# Approximate values from a learned model for real and hypothetical materials

ML-r2SCAN gives monoclinic Sc6PbAs2Te3 in C2/m, monoclinic a color coordinate L* of 66.2.
ML-r2SCAN + SOC gives monoclinic Sr3(UO2)2(As2O7)(AsO4)2 in C2/c, monoclinic a coefficient α of the SOC-induced valence-band spin splitting of 0.0000 eV Å.
ML-r2SCAN predicts that Co2InB in P-3m1 has a maximum local moment m_max of 1.04 μB.
ML-r2SCAN predicts that orthorhombic RhPdPt4 in Fddd, orthorhombic has a cohesive energy including spin-orbit coupling of 5.03 eV/atom.